Machine-learning estimates for known or invented materials (not first-principles results):

amorphous lead zirconium tellurium oxide (Zr/(Pb+Zr+Te) = 0.35, Te/(Pb+Zr+Te) = 0.07) | ML-r2SCAN with HSE06's shift (remark: a learned potential made the glass; this method failed a lab check) | estimated Tauc-plot optical bandgap 3.04 eV